Estimates for ideal, clean interfaces

C40 TaGe₂ (101̄1) on tetragonal TaO₂ (100)
functional: estimated r2SCAN+rVV10
work per unit area to separate the interface into two free surfaces: 1.5 J/m2

α2-Ti₃Al (202̄1) on bcc Nb (110)
functional: estimated r2SCAN+rVV10
work per unit area to separate the interface into two free surfaces: 4 J/m2

delafossite PtCoO₂ (0001) on tetragonal Ta₃B₂ (110)
functional: estimated r2SCAN+rVV10
work per unit area to separate the interface into two free surfaces: 7 J/m2

P42/mnm V8N(100) on P6222 TaGe2(0001)
functional: estimated r2SCAN+rVV10
work per unit area to separate the interface into two free surfaces: 4.6 J/m2

monoclinic NbTe₂ (201̄) on cubic Ir (111)
functional: estimated r2SCAN+rVV10
work per unit area to separate the interface into two free surfaces: 1.7 J/m2

B20 PdGa (100) on cubic V₃Ge (110)
functional: estimated r2SCAN+rVV10
work per unit area to separate the interface into two free surfaces: 3.7 J/m2

cubic NbC (100) on orthorhombic W₂C (010)
functional: estimated r2SCAN+rVV10
work per unit area to separate the interface into two free surfaces: 3.6 J/m2

Immm Nb3B4(001) on Pnma YCuS2(100)
functional: estimated r2SCAN+rVV10
remark: this method failed a lab check: work of separation
work per unit area to separate the interface into two free surfaces: 1.6 J/m2

orthorhombic Sr₂Si (100) on TiO₂ (101) [I4₁/amd]
functional: estimated r2SCAN+rVV10
work per unit area to separate the interface into two free surfaces: 1.4 J/m2

P42/ncm AuBr(001) on Pm-3m RbGeI3(100)
functional: estimated r2SCAN+rVV10
work per unit area to separate the interface into two free surfaces: 0.2 J/m2

half-Heusler LiAlSi (110) on pyrochlore Lu₂Sn₂O₇ (110)
functional: estimated r2SCAN+rVV10
work per unit area to separate the interface into two free surfaces: 1.6 J/m2

hexagonal WN (101̄2) on hexagonal BaAg₅ (0001)
functional: estimated r2SCAN+rVV10
work per unit area to separate the interface into two free surfaces: 2.5 J/m2

ε-Cu₁₅Si₄ (110) on fcc Al (110)
functional: estimated r2SCAN+rVV10
work per unit area to separate the interface into two free surfaces: 2.8 J/m2

cubic FeCo (110) on C40 NbGe₂ (101̄0)
functional: estimated r2SCAN+rVV10
work per unit area to separate the interface into two free surfaces: 3.4 J/m2

hexagonal TiB₂ (101̄2) on cubic LaSn₃ (100)
functional: estimated r2SCAN+rVV10
work per unit area to separate the interface into two free surfaces: 2.5 J/m2

cubic FeRh (100) on tetragonal Cu₂ZnGeS₄ (001)
functional: estimated r2SCAN+rVV10
remark: this method failed a lab check: work of separation
work per unit area to separate the interface into two free surfaces: 2.6 J/m2

Ca-terminated CaTiO₃ (010)–Al (001) interface
functional: estimated r2SCAN+rVV10
remark: this method failed a lab check: a work of adhesion's change between two substrates
reversible work per unit area to separate the interface into two free surfaces: 1.1 J/m2

cubic CoSi (111) on tetragonal FePd (101)
functional: estimated r2SCAN+rVV10
work per unit area to separate the interface into two free surfaces: 3.4 J/m2

tetragonal FePt (101) on kagome CoSn (0001)
functional: estimated r2SCAN+rVV10
work per unit area to separate the interface into two free surfaces: 4.3 J/m2

hexagonal Ru (0001) on hexagonal LiO (0001)
functional: estimated r2SCAN+rVV10
remark: this method failed a lab check: work of separation
work per unit area to separate the interface into two free surfaces: 1 J/m2

delafossite PtCoO₂ (011̄2) on half-Heusler LiZnN (110)
functional: estimated r2SCAN+rVV10
remark: this method failed a lab check: work of separation
work per unit area to separate the interface into two free surfaces: 1.2 J/m2

B2 TbMg (110) on cubic LaZn (110)
functional: estimated r2SCAN+rVV10
work per unit area to separate the interface into two free surfaces: 2 J/m2

Pm-3m CoGa(110) on P-3m1 PtTe2(0001)
functional: estimated r2SCAN+rVV10
work per unit area to separate the interface into two free surfaces: 1.1 J/m2

cubic CoSi (110) on cubic HfO₂ (110)
functional: estimated r2SCAN+rVV10
remark: this method failed a lab check: work of separation
work per unit area to separate the interface into two free surfaces: 1.5 J/m2

Cmc21 Ag2GeS3(100) on R-3m RbSmS2(0001)
functional: estimated r2SCAN+rVV10
work per unit area to separate the interface into two free surfaces: 0.3 J/m2

I41/amd ThCl4(101) on R-3m RbDyO2(10-11)
functional: estimated r2SCAN+rVV10
work per unit area to separate the interface into two free surfaces: 0.6 J/m2

cubic Mo₃Si (100) on sulvanite-type Cu₃VSe₄ (100)
functional: estimated r2SCAN+rVV10
remark: this method failed a lab check: work of separation
work per unit area to separate the interface into two free surfaces: 1.8 J/m2

Li(110) on PtSi(011) (MnP structure)
functional: estimated r2SCAN+rVV10
remark: this method has passed no lab check, and failed one on pairs that react
reversible work per unit area to separate the interface into two free surfaces: 2.5 J/m2

rutile RuO₂ (101) on trigonal SrSb₂O₆ (112̄0)
functional: estimated r2SCAN+rVV10
remark: this method failed a lab check: work of separation
work per unit area to separate the interface into two free surfaces: 1.5 J/m2

tetragonal Nb₅Se₄ (110) on trigonal SrMg₂Bi₂ (101̄1)
functional: estimated r2SCAN+rVV10
remark: this method failed a lab check: work of separation
work per unit area to separate the interface into two free surfaces: 0.6 J/m2

tetragonal Nb₃B₂ (100) on tetragonal RbN₃ (001)
functional: estimated r2SCAN+rVV10
remark: this method failed a lab check: work of separation
work per unit area to separate the interface into two free surfaces: 2 J/m2

R-3m CuAlO2(01-12) on Pm-3m CsCl(110)
functional: estimated r2SCAN+rVV10
work per unit area to separate the interface into two free surfaces: 0.6 J/m2